Crystal  Space group  Case  Method  Remark  Result
melt-quenched amorphous silicon-nitrogen (90 at.% Si and 10 at.% N, 2.650 g/cc)  -  -  ML-r2SCAN+rVV10  a learned potential made the glass  Young's modulus 141 GPa
BaSrGe₃(111) surface  Cmmm  -  ML-r2SCAN  -  surface formation energy 0.49 J/m²
ScReC2  P-3m1  (0001) surface  ML-r2SCAN  -  work function Φ 2.82 eV
osmium  P6₃/mmc  isolated Ag impurity  ML-r2SCAN  -  impurity solution energy relative to its pure element 2.75 eV